Machine-learning estimates for materials that may not exist (not first-principles results).

[ML-r2SCAN+rVV10] glassy Ga₀.₂₃Al₀.₁₅Sb₀.₂₆Te₀.₃₆ (remark: a learned potential made the glass): density = 5.33 g/cc
[ML-r2SCAN+rVV10] CsLuSe₂ (space group R3̄m, no. 166), at a temperature of 300 K: phonon thermal conductivity of the isotopically pure crystal = 3.18 W/m-K
[ML-HSE06 with spin–orbit coupling] GaAs0.875P0.125/Al0.3125Ga0.6875Sb on InP(001) (remark: this method failed a lab check): conduction-band offset (second layer minus the first layer) = 0.65 eV
[ML-r2SCAN] BaLaSbO₅(110) (space group Pnma, no. 62): IP = 4.86 eV
[ML-HSE06] Bi₃(WO₆)(AlO₃) (space group P6₃, no. 173): high-frequency dielectric constant ε∞ = 5.08
[ML-r2SCAN] La₂Ti₂O₇(210) (space group Fd3̄m, no. 227): IP = 5.75 eV
[ML-HSE06 with spin–orbit coupling] In0.8125Al0.1875As0.1875P0.8125/InP on InP(110) (remark: this method failed a lab check): valence-band offset (first layer minus the second layer) = 0.02 eV
[ML-r2SCAN+rVV10] amorphous Ta58Zr28Al14 oxide (remark: a learned potential made the glass): density = 6.68 g/cc
[ML-r2SCAN+rVV10] MgCl₂ (0001) [P3̄m1] on a BeSe (111)A [F4̄3m] substrate (remark: this method failed a lab check): interface separation energy = 0.23 J m-2
[ML-r2SCAN] Ba₃Lu₅Zn₂In₅Se₂₀ (space group P2, no. 3) (remark: without LO-TO splitting): ω_max(Γ) = 259 cm-1
[ML-r2SCAN with HSE06 band edges] AuSn/SiGe (110) interface (remark: this method failed a lab check): n-SBH = 0.84 eV
[ML-r2SCAN] olivine-type Mg₂GeS₄: high-frequency dielectric constant ε∞ = 4.91